# Neural-network predictions for possibly hypothetical materials

1. Mg₃BaGeN₄ in P1̄: ML-r²SCANh static dielectric constant ε_0 16.1
2. argyrodite-type Ag₇AsS₆: ML-DFT (r2SCAN) static dielectric constant ε_0 14.6
3. Zn4Se3S in Pmn21: ML-r²SCAN and r²SCAN+rVV10 static dielectric constant ε_0 9.1
4. AlBi₃P₄ in I4̄2m: ML-HSEsol static dielectric constant ε_0 29.9